Estimated by a model fitted to DFT

A B atom occupying a Ga site next to interstitial H in 3C-GaP was studied in ML-estimated HSE06, where its pair binding energy for a Fermi level at the valence band's top equals 0.57 eV.